Estimates for ideal, clean interfaces

Task: estimate the ML-r²SCAN+rVV10 result for TiRe(100) on SiO2(001) [I-42d] (remark: this method failed a lab check: work of separation).
Answer: work of separation 2.5 J/m²

Q: What does ML-r²SCAN+rVV10 give for P63/mmc MoS2(0001) on C2/m In2Ge2O7(110)?
A: The work of separation is 0.3 J/m².

Task: estimate the ML-r²SCAN+rVV10 result for ZnCr2O4(100) on tetragonal BaTiO3(100).
Answer: work of separation 2 J/m²

Q: What does ML-r²SCAN+rVV10 give for a Tl(0001) coating on MoB(112) (remark: this method has passed no lab check, and failed one on pairs that react)?
A: The work of separation is 1.6 J/m².

Task: estimate the ML-r²SCAN+rVV10 result for RbAu(110) on CsPbCl3(100).
Answer: work of separation 0.6 J/m²

Task: estimate the ML-r²SCAN+rVV10 result for CuAu(001) on NiSb(0001).
Answer: work of separation 3.3 J/m²

Q: What does ML-r²SCAN+rVV10 give for Pm-3m LaSn3(100) on P63/m Nb3Se4(10-10)?
A: The work of separation is 1.4 J/m².

Task: estimate the ML-r²SCAN+rVV10 result for P42/mnm MoO2(001) on P6/mmm TaB2(10-12).
Answer: work of separation 2.6 J/m²

Q: What does ML-r²SCAN+rVV10 give for I41md NbAs(101) on I4/mmm WSi2(110)?
A: The work of separation is 2.9 J/m².

Task: estimate the ML-r²SCAN+rVV10 result for BaPd(010) on CoGe(110).
Answer: work of separation 1.8 J/m²

Task: estimate the ML-r²SCAN+rVV10 result for β-Co(100) on ZnSb(100) (remark: this method failed a lab check: work of separation).
Answer: work of separation 2.6 J/m²

Q: What does ML-r²SCAN+rVV10 give for CaMoO4(001) on Gd3NbO7(010)?
A: The work of separation is 1.3 J/m².

Q: What does ML-r²SCAN+rVV10 give for ZrB2(0001) on SrMg(111)?
A: The work of separation is 2.9 J/m².

Task: estimate the ML-r²SCAN+rVV10 result for B13C2(0001) on TmAu(111).
Answer: work of separation 3.2 J/m²

Task: estimate the ML-r²SCAN+rVV10 result for Mo(100) on Lu2SiO5(10-1) (remark: this method failed a lab check: work of separation).
Answer: work of separation 1.7 J/m²

Q: What does ML-r²SCAN+rVV10 give for Ru(0001) on Ga2AsP(100) [zincblende (110)] (remark: this method failed a lab check: work of separation)?
A: The work of separation is 2.5 J/m².

Q: What does ML-r²SCAN+rVV10 give for Nb5Se4(110) on FePt(100)?
A: The work of separation is 2.4 J/m².

Q: What does ML-r²SCAN+rVV10 give for Pm-3m LuMg(100) on Pm-3m LaCd(100)?
A: The work of separation is 2.1 J/m².

Task: estimate the ML-r²SCAN+rVV10 result for NbSi2(10-10) on Tl2PtCl6(110) (remark: this method failed a lab check: work of separation).
Answer: work of separation 1.8 J/m²

Task: estimate the ML-r²SCAN+rVV10 result for K(111) on Ni(111).
Answer: work of separation 1.3 J/m²

Task: estimate the ML-r²SCAN+rVV10 result for ThSe(100) on CuAu3(110).
Answer: work of separation 2.4 J/m²

Q: What does ML-r²SCAN+rVV10 give for BaGeO3(001) on MnO2(100)?
A: The work of separation is 1.1 J/m².

Q: What does ML-r²SCAN+rVV10 give for Pnnm Pd2B(101) on P6/mmm BaAg5(0001)?
A: The work of separation is 2.4 J/m².

Q: What does ML-r²SCAN+rVV10 give for Hf2S(0001) on TiO2(110) [P4_2/mnm] (remark: this method failed a lab check: work of separation)?
A: The work of separation is 3.6 J/m².

Task: estimate the ML-r²SCAN+rVV10 result for a Ba(110) coating on ZrSiO4(100) (remark: this method failed a lab check: a work of adhesion's change between two substrates).
Answer: work of separation 1 J/m²

Task: estimate the ML-r²SCAN+rVV10 result for hexagonal NbN(10-12) on TiCoSb(100) (remark: this method failed a lab check: work of separation).
Answer: work of separation 3.7 J/m²

Q: What does ML-r²SCAN+rVV10 give for Ir(110) on Rb2Te(111) (remark: this method failed a lab check: work of separation)?
A: The work of separation is 1.1 J/m².

Q: What does ML-r²SCAN+rVV10 give for Cmcm CrB(010) on P-3m1 Li2CeP2(0001) (remark: this method failed a lab check: work of separation)?
A: The work of separation is 2.1 J/m².

Q: What does ML-r²SCAN+rVV10 give for OsSb2(010) on BaSb2O6(11-20)?
A: The work of separation is 1.2 J/m².

Task: estimate the ML-r²SCAN+rVV10 result for CoSi2(111) on AlF3(0001) (remark: this method failed a lab check: work of separation).
Answer: work of separation 0.5 J/m²

Task: estimate the ML-r²SCAN+rVV10 result for P6/mmm ScB2(11-20) on Pm-3m NdCd(100).
Answer: work of separation 3 J/m²

Q: What does ML-r²SCAN+rVV10 give for Y2BiO2(101) on GaAs(111)B (remark: this method failed a lab check: work of separation)?
A: The work of separation is 1.4 J/m².